# Estimates from a network trained on simulations for materials that may not exist

PtPd6Ge2 (10-17) [R-3m, no. 166] by ML-BEEF-vdW, on RPBE's structures => E_ads(O) from BEEF-vdW 1.1 eV
GaRh3Hf2 (001) [C2/m, no. 12] by ML-RPBE => CO adsorption energy using the revised PBE functional of Hammer, Hansen and Nørskov -1.3 eV